Machine-learning estimates, not calculations

- NaHoS2(10-14)/PrN(100) junction: estimated r2SCAN+rVV10 work of separation 0.9 J/m^2
- P63/mmc Ru(10-10) on R-3m Ba3P2O8(01-15): estimated r2SCAN+rVV10 (remark: this method failed a lab check: work of separation) work of separation 1.2 J/m^2
- YCu5(10-10)/ScGe(001) junction: estimated r2SCAN+rVV10 work of separation 2.4 J/m^2
- TiSe2(0001)/ZnSnF6(01-12) junction: estimated r2SCAN+rVV10 (remark: this method failed a lab check: work of separation) work of separation 0.2 J/m^2